Rough figures, taken from calculations and perturbed at random

crystal, symmetry, system, method, pair binding energy at total charge -1 [eV]
monoclinic HfO2, P21/c, O interstitial paired with interstitial H at nearest-neighbour distance, approximate HSE06, 1.04